Compound  Symmetry  System  Method  Remark  Result
GaAl2P3  Cc, monoclinic  P-on-Al antisite defect  ML-HSE06  further charges may be stable  transition level above valence band (+1/0) 1.54 eV
(100) NaYMgWO6 surface  P2_1, monoclinic  -  ML-r2SCAN  -  surface energy 1.29 J/m2
amorphous Si13Sb5Se67S15  -  -  ML-r²SCAN+D3  a learned potential made the glass  formation energy -0.14 eV/atom
Fe2Nb4O13  C2/m, monoclinic  -  ML-r²SCAN+U  without LO-TO splitting  top optical phonon 938 cm-1